Estimates, from a fitted model

For each compound: ML-estimated Debye temperature θ_D [kelvins]; ML-estimated average volume per atom [Å³]
Mn2.4472Lu0.2128Rh5B2 360 12.48
Ba6Ni24.98Lu0.02S27 309 17.64
Y0.95Ca0.05Pd2Sn 210 18.98
Ni6Co6C 425 10.58
CaCr2Si2 441 17.13
YCo3B 444 12.42
Rb4Hf3Se14 165 29.7
CuPd2Ge 260 13.84
OsBr4 [Cmmm, No. 65] 121 29.1
TiPdAs 296 15.43
YZnBi [F-43m] 238 25.1
GaPdBi2 147 23.8
Fe2NbPO8 484 12.31
Si5Au3 285 17.57
Ta0.8Zr0.2 232 19.13
BePd4 319 13.31
Gd4Fe2Sr5 [P-3m1, No. 164] 154 38.2
SnTePbS [Fm-3m, No. 225] 183 28.9
AlGdPt 227 19.76
PrGa0.26Al0.74Ge 374 22.2
LaGeRh 231 21.7
RbTi4Co2P5 385 17.32
YGe2Ru3 [P63/m, No. 176] 389 16.39
TmLi3NiB2As4 316 15.99